1. Mg2NiCl6(041) surface [Pbam]: an ML model of the study of adsorption in HSE06+D4 (starting from r2SCAN's structures) adsorption energy E_ads of CO calculated using HSE06 with the D4 dispersion correction -0.46 eV
2. NaBiCrMoO8 [I-4]: ML-r²SCAN heat of formation -1.90 eV atom⁻¹
3. TaS2/InAlP2(001) metal-semiconductor junction: ML-r2SCAN with HSE06 band edges (remark: this method failed a lab check) electron Schottky barrier 1.15 eV
4. GdCrO4 (gadolinium chromate(V)) [P-3]: ML-r2SCAN+U average electron effective mass 4.2 m_0
5. amorphous Zn58Sn15W14Al13 oxide: ML-r²SCAN (remark: a learned potential made the glass) zero-frequency dielectric constant 13.6
6. Cr3Ni [Pm-3n]: ML-r²SCAN (remark: without LO-TO splitting) top zone-centre optical mode 306 1/cm
7. Ba3Ca2Ge2N6 [C2/c], temp. 300 K: ML-r²SCAN κL (isotopically pure) 1.91 W/(m·K)
8. orthorhombic FeP2(001) on a hexagonal ZnO(11-20) substrate: ML-r2SCAN+rVV10 with HSE06 band edges valence band step from ZnO to FeP2 1.71 eV